Estimates only: a machine-learned model predicted what each named method would give, and no value below is a calculation or measurement. Some random noise has been added.

In ML-predicted r2SCAN, the segregation energy (energy change on moving the dopant from inside the semiconductor to its most stable interface site) associated with Te on a host lattice site sitting between the HfSi (FeB type) film and the SiGe(001) surface (remark: an idealized interface) is -2.50 eV.
The ML-predicted HSE06 prediction for the pair binding energy of the Zn-on-Si substitution and Pd substituting for Ge on neighbouring sites in SiGe (F-43m) (remark: all defects neutral) is about 0.5 eV.
Property: impurity-modified work of separation; system: the Ni(001)/tetragonal zirconia-type ZrO2(101) boundary decorated with H at 8.8 atoms per nm² (remark: not checked against measurements); ML-predicted r2SCAN value: 0.79 J/m2.
[ML-predicted r2SCAN+rVV10] The relaxed separation energy per unit area for TiO2(110) (rutile structure) covered first with Al at 0.57 monolayer coverage and then with Cu(111) (remark: this method failed a lab check: a work of adhesion's change between two substrates) is 2.0 J/m2.
